Rough figures, taken from calculations and perturbed at random

| crystal | symmetry | case | theory | remark | result |
|---|---|---|---|---|---|
| alpha-quartz SiO₂ | P3₂21 | C–Mg complex (C_O–Mg_Si) | approximate HSE06 | C_O–Mg_Si(-4) may not be converged | binding energy (positive if they attract) (Fermi level at the conduction band's bottom) -4.13 eV |
| β-Ga2O3 | C2/m | Hf on Ga's site next to In on Ga's site | approximate HSE06 | - | binding energy (positive if they attract) (Fermi level at the host's own trapped hole's level) -0.24 eV |